A fitted model's guesses:

crystal & symmetry & theory & remark & result \\
\hline
hexagonal Cd (0001)/cubic ScAl3 (111) stack & - & ML-r2SCAN+rVV10 & this method failed a lab check & work of separation 1.44 J/m² \\
Mg3ScN3 & P63/m & ML-r2SCAN meta-GGA & without LO-TO splitting & highest zone-center phonon 683 cm⁻¹ \\
NbCo7Mo8Ru2Pt6 & R-3m & ML-r2SCAN meta-GGA & - & shear modulus 118 GPa \\
CeTh3O8 & R-3m & ML-HSE06 hybrid DFT & - & electronic permittivity 4.71 \\
Ba2Ge3O8 & C2/m & ML-r2SCANh & - & estimated band gap 4.19 eV \\
Mg2ZnP2 & C2 & ML-HSE06 hybrid DFT & - & electronic permittivity 8.3 \\
K2CoFeS4 & Fddd & ML-r2SCAN+rVV10 & - & plasma frequency 1.02 eV \\
β-Al1.5In0.25Ga0.25O3/β-Al1.25In0.5Ga0.25O3 interface (substrate: β-Al0.75In0.25GaO3(−201)) & - & an ML model of a dielectric-dependent hybrid + SOC & this method failed a lab check & hole barrier from the first layer into the second -0.31 eV \\